{"formula": "Li2CdGeS4", "sg": "Pmn2_1", "xc": "ML-DFT (r2SCAN)", "conduction-band Fröhlich electron–phonon coupling constant": 0.94}